Estimates from a network trained on simulations for real and hypothetical materials

[ML-r2SCAN+rVV10] amorphous Hf0.48Al0.45Si0.07O1.18N0.39 (remark: a learned potential made the glass): energy of formation ΔEf = -2.92 eV/atom
[ML-r2SCAN+rVV10] amorphous Ni38H37Si25 at 1.795 g/cm³ (remark: a learned potential made the glass): energy of formation ΔEf = -0.07 eV/atom
[ML-r2SCAN+rVV10] amorphous Mg54Ge33As13 (at.%) (remark: a learned potential made the glass): energy of formation ΔEf = -0.17 eV/atom
[ML-r2SCAN+rVV10] amorphous (Nb2O5)0.539(Ta2O5)0.2(TeO2)0.122(ZnO)0.139 (remark: a learned potential made the glass): energy of formation ΔEf = -2.73 eV/atom